Machine-learning estimates, not calculations

Q: What does ML-r2SCAN+rVV10 give for the cubic LaPd₃ (100)/cubic LaZn (100) interface?
A: The work of separation (WoS) is 3.45 J m-2.

Q: What does ML-r2SCAN+rVV10 give for the orthorhombic BaPd (010)/monoclinic Ta₂Se₃ (10-1) interface?
A: The work of separation (WoS) is 0.97 J m-2.

Task: estimate the ML-r2SCAN+rVV10 result for the rutile-type SnO₂ (100)–Os (0001) interface (remark: this method failed a lab check: a work of adhesion's change between two substrates).
Answer: interfacial cleavage energy 1.87 J m-2

Q: What does ML-r2SCAN+rVV10 give for the hexagonal NiAs (10-11)/cubic ZnSe (110) interface (remark: this method failed a lab check: work of separation)?
A: The work of separation (WoS) is 0.43 J m-2.

Q: What does ML-r2SCAN+rVV10 give for the cubic Rh₂P (110)/tetragonal Ni₃P (110) interface?
A: The work of separation (WoS) is 2.71 J m-2.

Task: estimate the ML-r2SCAN+rVV10 result for the cubic Li (100)/orthorhombic BaCu₄S₃ (021) interface (remark: this method failed a lab check: work of separation).
Answer: work of separation (WoS) 1.6 J m-2

Task: estimate the ML-r2SCAN+rVV10 result for the hexagonal Hf (0001)/hexagonal CdSe (10-10) interface (remark: this method failed a lab check: work of separation).
Answer: work of separation (WoS) 2.01 J m-2

Task: estimate the ML-r2SCAN+rVV10 result for the cubic NdPt₂ (111)/cubic CdTe (100) interface (remark: this method failed a lab check: work of separation).
Answer: work of separation (WoS) 1.83 J m-2

Task: estimate the ML-r2SCAN+rVV10 result for the rhombohedral BaGeF₆ (11-20)/trigonal Ge₂Sb₂Te₅ (0001) interface.
Answer: work of separation (WoS) 0.19 J m-2

Q: What does ML-r2SCAN+rVV10 give for the tetragonal CrO₂ (100)/cubic Mo (110) interface?
A: The work of separation (WoS) is 2.95 J m-2.

Q: What does ML-r2SCAN+rVV10 give for Fm-3m Al(110) on Pnma Ca2Ge(001) (remark: this method failed a lab check: work of separation)?
A: The work of separation (WoS) is 1.48 J m-2.

Q: What does ML-r2SCAN+rVV10 give for the Zr-terminated aluminium diboride-type ZrB₂ (0001)–K (110) interface (remark: this method has passed no lab check, and failed one on pairs that react)?
A: The interfacial cleavage energy is 1.3 J m-2.

Task: estimate the ML-r2SCAN+rVV10 result for the hexagonal AlB₂ (10-11)/orthorhombic Sr₂PdO₃ (001) interface (remark: this method failed a lab check: work of separation).
Answer: work of separation (WoS) 1.82 J m-2

Task: estimate the ML-r2SCAN+rVV10 result for the cubic Ta (110)/tetragonal Ta₃B₂ (100) interface.
Answer: work of separation (WoS) 5.27 J m-2

Task: estimate the ML-r2SCAN+rVV10 result for P63/mmc TiSe(10-10) on I-42d MgSiAs2(110) (remark: this method failed a lab check: work of separation).
Answer: work of separation (WoS) 0.71 J m-2

Q: What does ML-r2SCAN+rVV10 give for Cmcm ScSi(010) on P21/m MoTe2(001)?
A: The work of separation (WoS) is 1.14 J m-2.